Estimated by a model fitted to DFT

formula & space group & system & functional & migration barrier [eV] \\
\hline
CdTe & - & S$_\text{i}$ diffusion, doubly positive & ML-estimated r2SCAN & 0.89 \\
InP & - & vacancy-mediated iodine diffusion on the phosphorus sublattice, singly negative & estimated r2SCAN & 2.54 \\
ZnO & - & Si$_\text{i}$ diffusion, net charge 0 & surrogate r2SCAN & 0.96 \\
ZrSiO$_{4}$ & I4$_{1}$/amd, #141 & Ta$_\text{i}$ diffusion, zircon-type, triply positive & estimated r2SCAN & 0.6 \\
Al$_{2}$O$_{3}$ & R$\bar{3}$c, #167 & Ge$_\text{i}$ diffusion, corundum, doubly positive & estimated r2SCAN & 2.51 \\
AlN & - & Fe$_\text{i}$ diffusion, singly positive & ML-HSE06 & 1.23 \\
In$_{2}$O$_{3}$ & Ia$\bar{3}$, #206 & I$_\text{i}$ diffusion, bixbyite, singly positive & surrogate r2SCAN & 1.31 \\
AlAs & - & Ge$_\text{i}$ diffusion, net charge +4 & ML-predicted r2SCAN & 1.98 \\
HfO$_{2}$ & P2$_{1}$/c, #14 & Ti$_\text{i}$ diffusion, monoclinic, net charge 0 & estimated HSE06 & 2.68 \\
SnO & P4/nmm, #129 & vacancy-mediated silicon diffusion on the oxygen sublattice, tetragonal, net charge 0 & ML-estimated HSE06 & 1.82 \\
C & Fd$\bar{3}$m, #227 & vacancy-mediated bismuth diffusion on the carbon sublattice, diamond-cubic, net charge 0 & estimated r2SCAN & 10.77 \\
SiC & F-43m & In migration by the vacancy mechanism, 3C, on Si's site, paired with a vacancy of Si, charge -2 & ML-estimated r2SCAN & 4.1 \\
HfSiO$_{4}$ & I4$_{1}$/amd, #141 & C$_\text{i}$ diffusion, zircon-type, doubly positive & ML-predicted r2SCAN & 1.69 \\
GeO$_{2}$ & P4$_{2}$/mnm, #136 & Mn$_\text{i}$ diffusion, rutile, doubly positive & surrogate r2SCAN & 0.77 \\
TiO2 & P42/mnm & Mn migration by the interstitial mechanism, rutile, charge +3 & estimated r2SCAN & 0.97 \\